At the ML-r2SCAN+rVV10 level, CuZn(110) on top of Si-terminated W5Si3-type Mo₅Si₃(110) (remark: this method failed a lab check) shows an interface separation energy of 2.68 J/m^2.
At the ML-r2SCAN+rVV10 level, Cr(110) on top of wurtzite-type AlN(101̄0) (remark: this method failed a lab check) shows an interface separation energy of 2.84 J/m^2.
At the ML-r2SCAN+rVV10 level, Sr(001) on top of wolframite-type MgWO₄(010) (remark: this method failed a lab check) shows an interface separation energy of 1.10 J/m^2.
At the ML-r2SCAN+rVV10 level, Cd(0001) on top of ζ-Fe2N-type Mo₂C(111) (remark: this method failed a lab check) shows an interface separation energy of 2.27 J/m^2.
According to ML-r2SCAN+rVV10, NiAl(110) on top of orthorhombic perovskite-type LaInO₃(001) (remark: this method failed a lab check) has an interface separation energy of 1.85 J/m^2.
According to ML-r2SCAN+rVV10, TiAl(101) on top of ThH2-type Pt₂Si(112) (remark: this method failed a lab check) has an interface separation energy of 3.74 J/m^2.
According to ML-r2SCAN+rVV10, Cr(110) on LaScO3(010) (orthorhombic perovskite structure) (remark: this method failed a lab check) has an interface separation energy of 1.91 J/m^2.
According to ML-r2SCAN+rVV10, Ni(001) on top of BaO-terminated cubic perovskite-type BaSnO₃(001) (remark: this method failed a lab check) has an interface separation energy of 1.01 J/m^2.
At the ML-r2SCAN+rVV10 level, Co(0001) on top of TiSi₂(001) (C54 type) (remark: this method failed a lab check) shows an interface separation energy of 4.10 J/m^2.
According to ML-r2SCAN+rVV10, V(110) on top of B-terminated CuAl2-type Mo₂B(001) (remark: this method failed a lab check) has an interface separation energy of 5.73 J/m^2.
According to ML-r2SCAN+rVV10, V(110) on top of SrO-terminated cubic perovskite-type SrTiO₃(001) (remark: this method failed a lab check) has an interface separation energy of 1.47 J/m^2.
At the ML-r2SCAN+rVV10 level, La(111) on top of X2 oxyorthosilicate-type Y₂SiO₅(1̄11) (remark: this method failed a lab check) shows an interface separation energy of 1.38 J/m^2.
At the ML-r2SCAN+rVV10 level, Tl(0001) on top of paratellurite-type TeO₂(101) (remark: this method failed a lab check) shows an interface separation energy of 0.44 J/m^2.
At the ML-r2SCAN+rVV10 level, Ru(0001) on top of Co2Si-type Ni₂Si(100) (remark: this method failed a lab check) shows an interface separation energy of 4.34 J/m^2.
At the ML-r2SCAN+rVV10 level, Bi(0001) on top of B-terminated aluminium diboride-type TiB₂(0001) (remark: this method failed a lab check) shows an interface separation energy of 1.45 J/m^2.
At the ML-r2SCAN+rVV10 level, TiN(001) on top of SnO2-terminated cubic perovskite-type BaSnO₃(001) (remark: this method failed a lab check) shows an interface separation energy of 2.03 J/m^2.
According to ML-r2SCAN+rVV10, Au(111) on top of rock salt-type LiF(110) (remark: this method failed a lab check) has an interface separation energy of 0.49 J/m^2.
According to ML-r2SCAN+rVV10, Au(111) on top of CrB-type NbB(010) (remark: this method failed a lab check) has an interface separation energy of 3.63 J/m^2.
According to ML-r2SCAN+rVV10, Ta(110) on Si3N4(0001) (α-silicon nitride structure) (remark: this method failed a lab check) has an interface separation energy of 3.33 J/m^2.
According to ML-r2SCAN+rVV10, Pt(111) on top of Sc-terminated aluminium diboride-type ScB₂(0001) (remark: this method failed a lab check) has an interface separation energy of 5.53 J/m^2.
At the ML-r2SCAN+rVV10 level, Bi(0001) on top of W-terminated CuAl2-type W₂B(001) (remark: this method failed a lab check) shows an interface separation energy of 1.90 J/m^2.
At the ML-r2SCAN+rVV10 level, Be(0001) on top of zircon-type HfSiO₄(101) (remark: this method failed a lab check) shows an interface separation energy of 1.05 J/m^2.
According to ML-r2SCAN+rVV10, Pb(001) on top of anti-CdI2-type Ta₂C(011̄2) (remark: this method failed a lab check) has an interface separation energy of 2.23 J/m^2.
At the ML-r2SCAN+rVV10 level, Ru(0001) on top of Si-terminated W5Si3-type W₅Si₃(110) (remark: this method failed a lab check) shows an interface separation energy of 4.42 J/m^2.
According to ML-r2SCAN+rVV10, Rh(111) on top of rutile-type MgF₂(110) (remark: this method failed a lab check) has an interface separation energy of 0.64 J/m^2.
According to ML-r2SCAN+rVV10, Al₃Sc(111) on top of Mg-terminated cubic perovskite-type KMgF₃(001) (remark: this method failed a lab check) has an interface separation energy of 0.50 J/m^2.
At the ML-r2SCAN+rVV10 level, Cu(001) on ScPO4(100) (zircon structure) (remark: this method failed a lab check) shows an interface separation energy of 0.70 J/m^2.
At the ML-r2SCAN+rVV10 level, Pt(111) on top of B-terminated aluminium diboride-type ScB₂(112̄1) (remark: this method failed a lab check) shows an interface separation energy of 4.60 J/m^2.
According to ML-r2SCAN+rVV10, Sr(001) on W-ended WC(0001) (tungsten carbide structure) (remark: this method failed a lab check) has an interface separation energy of 1.75 J/m^2.
At the ML-r2SCAN+rVV10 level, TiN(001) on HfSi(111) (FeB structure) (remark: this method failed a lab check) shows an interface separation energy of 1.84 J/m^2.
At the ML-r2SCAN+rVV10 level, Pd(001) on NiSi2(111) (fluorite structure) (remark: this method failed a lab check) shows an interface separation energy of 4.15 J/m^2.
At the ML-r2SCAN+rVV10 level, Ca(001) on Zr-ended CaZrO3(010) (orthorhombic perovskite structure) (remark: this method failed a lab check) shows an interface separation energy of 1.44 J/m^2.